Estimates, from a fitted model

For each compound: ML-estimated melting point [K]; ML-estimated total thermal conductivity [W m⁻¹ K⁻¹]
intermetallic Tl2W5 1985 14.9
intermetallic LaAu5 1453 27.1
GdGePd2 1536 8.4
EuI3 (europium(III) iodide) 841 0.95
GdMgCo4 1463 15.8
NbSbTe2O8 1163 1.66
ZnP4 (zinc tetraphosphide) 1089 4.83
BeGa2O4 1906 13.2